# A fitted model's guesses for known or invented materials

crystal  symmetry  case  theory  result
Ta9Si3Mo18C22  C2/m  (001) surface  ML-r²SCAN  surface formation energy 1.71 J m⁻²
InSe2Sn  No. 107  -  ML-r2SCAN+rVV10  estimated band gap 0.00 eV